Estimated by a model fitted to DFT

[ML-predicted HSE] 3C-SiC in F-43m, cubic, chlorine–fluorine defect pair (Cl_{Si}–Fᵢ): binding energy of the complex (positive = bound) for neutral pair from neutral constituents = 3.71 eV
[ML-predicted r²SCAN] bixbyite Sc₂O₃ in Ia-3, cubic, interstitial tungsten (Wᵢ) diffusion, q = +1: migration barrier = 1.94 eV